ML-r²SCAN predicts that Na2Mg2Al(PO4)3 (C2, #5) (remark: without LO-TO splitting) has a highest zone-center phonon frequency of 1172 cm-1.
ML-r²SCAN predicts that Li6LaY3O10 (P1, #1) (remark: without LO-TO splitting) has a highest zone-center phonon frequency of 729 cm-1.
ML-HSE predicts that Ca7Mg15CuP15 (P-1, #2) (remark: without LO-TO splitting) has a highest zone-center phonon frequency of 401 cm-1.
ML-r²SCAN predicts that Ta7S12 (C2/m) (remark: without LO-TO splitting) has a highest zone-center phonon frequency of 403 cm-1.
ML-r²SCAN predicts that SnIr2O6 (R-3m, #166) (remark: without LO-TO splitting) has a highest zone-center phonon frequency of 692 cm-1.
ML-r²SCAN predicts that Fe2NiRu2 (P42/m, #84) (remark: without LO-TO splitting) has a highest zone-center phonon frequency of 282 cm-1.
ML-r2SCAN+U predicts that Ba3Fe3As6Se8S16 (I-42d, #122) (remark: without LO-TO splitting) has a highest zone-center phonon frequency of 418 cm-1.
ML-r²SCAN predicts that KHf2(PO4)3 (R-3, #148) (remark: without LO-TO splitting) has a highest zone-center phonon frequency of 1230 cm-1.
ML-PBEsol+U gives MgF2 (P42/mnm) (remark: without LO-TO splitting) a highest zone-center phonon frequency of 531 cm-1.
ML-r²SCAN gives SrCa3Sc2Ag10S12 (P1, #1) (remark: without LO-TO splitting) a highest zone-center phonon frequency of 355 cm-1.
ML-HSEsol predicts that Ca2Cd2TeSe3 (C2, #5) (remark: without LO-TO splitting) has a highest zone-center phonon frequency of 232 cm-1.
ML-r²SCAN predicts that CuZn2GaTe4 (P2221, #17) (remark: without LO-TO splitting) has a highest zone-center phonon frequency of 215 cm-1.
ML-r2SCAN+rVV10 predicts that C8H8Br4 (P3m1) (remark: without LO-TO splitting) has a highest zone-center phonon frequency of 3105 cm-1.
ML-HSE gives Ti3Zn3O10 (Cmmm, #65) (remark: without LO-TO splitting) a highest zone-center phonon frequency of 906 cm-1.
ML-r²SCAN predicts that Rh2Si (Pnma) (remark: without LO-TO splitting) has a highest zone-center phonon frequency of 376 cm-1.
ML-PBEsol+U gives C7H3Li2NO4 (C2/c) (remark: without LO-TO splitting) a highest zone-center phonon frequency of 3272 cm-1.
ML-r²SCAN predicts that Ba6Sr3In (P21/m) (remark: without LO-TO splitting) has a highest zone-center phonon frequency of 131 cm-1.
ML-r²SCAN predicts that Sr3MnON2 (P4/mmm) (remark: without LO-TO splitting) has a highest zone-center phonon frequency of 702 cm-1.
ML-r²SCAN gives CuAuZn3 (P21/m, #11) (remark: without LO-TO splitting) a highest zone-center phonon frequency of 218 cm-1.
ML-r²SCAN predicts that Ag3CrO3F3 (R3, #146) (remark: without LO-TO splitting) has a highest zone-center phonon frequency of 856 cm-1.
ML-r²SCAN gives Y8BiSc5Ga2O24 (P-1, #2) (remark: without LO-TO splitting) a highest zone-center phonon frequency of 674 cm-1.
ML-r2SCAN+U gives Na4AlO4 (P-1) (remark: without LO-TO splitting) a highest zone-center phonon frequency of 827 cm-1.
ML-r2SCAN+rVV10 gives ZrTiCu2As4 (P4/mmm, #123) (remark: without LO-TO splitting) a highest zone-center phonon frequency of 270 cm-1.
ML-r²SCAN predicts that Ca3Cu2Zn2P4 (P-3m1) (remark: without LO-TO splitting) has a highest zone-center phonon frequency of 323 cm-1.
ML-PBE0 predicts that Sr4Zn2Sn3O12 (Pbam, #55) (remark: without LO-TO splitting) has a highest zone-center phonon frequency of 724 cm-1.
ML-r²SCAN gives tin tetrafluoride (C2/c, #15) (remark: without LO-TO splitting) a highest zone-center phonon frequency of 674 cm-1.
ML-r²SCAN predicts that Lu2ZrO5 (I-4) (remark: without LO-TO splitting) has a highest zone-center phonon frequency of 687 cm-1.
ML-r2SCAN+U gives SrCaF4 (I41/a, #88) (remark: without LO-TO splitting) a highest zone-center phonon frequency of 394 cm-1.
ML-r2SCAN+U gives SrCr2PaO8 (I-4m2, #119) (remark: without LO-TO splitting) a highest zone-center phonon frequency of 876 cm-1.
ML-r2SCAN+rVV10 predicts that Be2TeSe (P-4m2, #115) (remark: without LO-TO splitting) has a highest zone-center phonon frequency of 560 cm-1.
ML-r²SCAN gives MgNbSbO6 (P42nm, #102) (remark: without LO-TO splitting) a highest zone-center phonon frequency of 832 cm-1.
ML-PBE0 predicts that Ba2ThO4 (Pbca, #61) (remark: without LO-TO splitting) has a highest zone-center phonon frequency of 601 cm-1.